Predictions of a model fitted to DFT for real and hypothetical materials (not simulated directly):

[ML-RPBE] Nb2MoTi6 [P6/mmm], (10-13) surface: DFT-RPBE adsorption energy E_ads of H = -0.98 eV
[ML-r2SCAN meta-GGA] cubic AlIrRhMg [#216]: shear modulus μ = 108 GPa
[ML-r2SCAN meta-GGA] rhombohedral Pd2Au9Zr [#166]: heat of formation = -0.16 eV atom⁻¹
[ML-r2SCAN meta-GGA] tetragonal Bi2Au2Ag [#127]: plasma energy = 5.38 eV
[ML-r²SCAN+rVV10] glassy 33.3In2O3·56SnO2·10.7GeO2 (remark: a learned potential made the glass): dens. = 6.59 g/cm³
[ML-r2SCAN meta-GGA] monoclinic IrRhLi4O6 [#5], Rh–Li exchange defect, charge: 0: E_f (close antisite pair) = 0.82 eV
[ML-r²SCAN+U] monoclinic CuAg3F7 [#9]: effective mass of a hole (m*_h) = 8.5 m_0
[ML-r2SCAN meta-GGA] monoclinic Ni2GdB2 [#15], (1 1 -3)-oriented surface: workfunction = 3.90 eV
[ML-DFT (PBEsol)] cubic RhOsSc2 [#225]: bulk modulus B_0 = 170 GPa
[ML-r2SCAN meta-GGA] triclinic Be3AcH9 [#1]: bulk modulus B_0 = 31.5 GPa
[ML-r²SCAN+U, with HSE06's ε∞] orthorhombic WY3O7 [#63]: static k value = 44.3
[ML-r2SCAN meta-GGA] LaH2 on GaSb(001): interfacial energy σ = -0.62 J m-2
[ML-r²SCAN+rVV10] monoclinic Sr5H12C10O3 [#4]: heat of formation = -0.75 eV atom⁻¹
[ML-r²SCAN+rVV10] film of In(101) on fluorite-type BaF2(110) (remark: this method failed a lab check): ideal work of separation (W_sep) = 0.35 J m-2
[ML-r²SCANh] orthorhombic SnRhF7 [#52]: high-frequency dielectric constant = 2.54
[ML-r2SCAN meta-GGA] Lu on 6H-SiC(0001): interfacial energy σ = 0.44 J m-2
[an ML model of a dielectric-dependent hybrid + spin-orbit coupling] Y0.5La0.5ScO3/Ba0.5Pb0.5Zr0.75Ge0.25O3 heterojunction (substrate: SrTiO3(001)) (remark: this method failed a lab check): conduction band offset E_c(Ba0.5Pb0.5Zr0.75Ge0.25O3) − E_c(La0.5Y0.5ScO3) = -1.69 eV
[ML-r2SCAN meta-GGA] tetragonal RhSn6CaLi2Ba [#123]: direction-averaged coefficient of linear thermal expansion (CLTE) at 300 K = 19.5 ppm/K
[ML-r²SCAN+rVV10 with HSE06 band edges] film of TiN(001) on Sr-terminated orthorhombic perovskite-type SrHfO3(010): Φ_Bn = 1.14 eV
[ML-r²SCAN+U] monoclinic ScAu2NiO6 [#15]: bulk modulus B_0 = 146 GPa
[ML-r²SCAN+rVV10 with HSE06 band edges] P63/mmc MoTe2(0001) on Immm RbO(013), fit 2: valence band offset E_v(MoTe2) − E_v(RbO) = -0.10 eV
[ML-r²SCAN+U] W5Re2O22 [P-1]: heat of formation = -1.97 eV atom⁻¹
[ML-r2SCAN meta-GGA] glassy 78WO3·9.9Al2O3·12.1SnO2 (remark: a learned potential made the glass): ε(0) = 9.0
[ML-r2SCAN meta-GGA] monoclinic Hf4Au2O11 [#12] (remark: without LO-TO splitting): highest phonon wavenumber at q = 0 (without LO–TO splitting) = 788 cm-1